A fitted model's guesses for real and hypothetical materials (not simulated directly).

We ran ML-DFT-r2SCAN on the Mn-Ni-Ir-Pt compound MnNi<sub>9</sub>IrPt<sub>3</sub> (I4mm, tetragonal) and found that its shear modulus is 100 GPa.

When Y6RhAu2 (P-62m) is calculated with ML-r²SCAN+rVV10, the bulk modulus is 70 GPa.

We ran ML-DFT-r2SCAN on Ti6Nb2Mo (C222) and found that its plasma frequency is 3.4 eV.

When the V-Fe-Mo-Ru compound V<sub>24</sub>Fe<sub>3</sub>Mo<sub>4</sub>Ru (Imm2, orthorhombic) is calculated with ML-DFT-r2SCAN, the shear modulus is 68 GPa.

When LiAsO<sub>2</sub> (Cc, monoclinic) is calculated with ML-DFT-r2SCAN, the electronic permittivity by r2SCAN is 3.3.

We ran ML-DFT-HSE06 on F on O's site in Ga3O3N (R-3m) (remark: further charges may be stable) and found that its transition level above valence band (+1/0) is 3.6 eV.

When Ti<sub>5</sub>Al<sub>2</sub>C<sub>3</sub> (0001)/Ti<sub>2</sub>N (210) is calculated with ML-r²SCAN+rVV10 (remark: this method failed a lab check), the work of separation is 3.9 J/m².

We ran ML-DFT-r2SCAN on a (0001)-oriented surface of SrGa<sub>15</sub>C<sub>12</sub>O<sub>6</sub> (P-31m, trigonal) and found that its work function is 3.6 eV.

When the FrBiO₃ (213̄4) surface (R3̄, rhombohedral) is calculated with ML-DFT-r2SCAN, the surface energy is 0.4 J/m².

When calcium beryllium phosphide (CaBe<sub>5</sub>P<sub>4</sub>) (P2<sub>1</sub>/c, monoclinic) (T/K = 300) is calculated with ML-DFT-r2SCAN, the isotopically pure lattice thermal conductivity is 9 W/(m K).

When a (001)-oriented surface of barium scandium fluoride (BaSc<sub>2</sub>F<sub>8</sub>) (C2/m, monoclinic) is calculated with ML-DFT-r2SCAN, the surface energy is 0.5 J/m².

We ran ML-HSE06+SOC on GaAs<sub>0.25</sub>Sb<sub>0.75</sub>/In<sub>0.9375</sub>Ga<sub>0.0625</sub>As<sub>0.125</sub>P<sub>0.875</sub> (substrate: InAs(001)) (remark: this method failed a lab check) and found that its electron barrier from the first layer into the second is -0.2 eV.

We ran ML-DFT-r2SCAN on non-crystalline Zr<sub>0.43</sub>Ta<sub>0.24</sub>Mg<sub>0.19</sub>Y<sub>0.14</sub>O<sub>1.86</sub> (remark: a learned potential made the glass) and found that its static dielectric constant is 20.

We ran an ML model of a dielectric-dependent hybrid+SOC on K0.5Na0.5Ta0.25Nb0.75O3/LaIn0.5Lu0.5O3 on PbHfO3(001) (remark: this method failed a lab check) and found that its electron barrier from the first layer into the second is 3.1 eV.

When lithium iridium hydride (Li<sub>3</sub>IrH<sub>6</sub>) (Im-3m, cubic) is calculated with ML-DFT-r2SCAN, the electronic permittivity by r2SCAN is 3.8.

When Au (111)/SrPd<sub>2</sub> (111) is calculated with ML-r²SCAN+rVV10 (remark: this method failed a lab check), the work of separation is 2.3 J/m².